Estimates for ideal, clean interfaces

formula & functional & remark & ideal work of separation (W_sep) [J/m2] \\
\hline
RhSi (100) on a Sn (100) substrate & estimated r2SCAN+rVV10 & - & 1.53 \\
C2/m NbTe2(20-1) on P42/mnm CoF2(101) & estimated r2SCAN+rVV10 & this method failed a lab check: work of separation & 0.39 \\
VB (001) on a MoB2 (10-11) substrate & estimated r2SCAN+rVV10 & - & 5.03 \\
Cu (111) on a GdNbO4 (010) substrate & estimated r2SCAN+rVV10 & this method failed a lab check: work of separation & 0.78 \\
MgGeAs2 (110) on a RbSmSe2 (10-11) substrate & estimated r2SCAN+rVV10 & - & 0.39 \\
Mo (110) on a ZnSb2O6 (100) substrate & estimated r2SCAN+rVV10 & this method failed a lab check: work of separation & 3.97 \\
ScSi (010) on a Sr2ZnN2 (001) substrate & estimated r2SCAN+rVV10 & this method failed a lab check: work of separation & 2.61 \\
Tm2O2S (0001) on a BP (100) substrate & estimated r2SCAN+rVV10 & - & 2.15 \\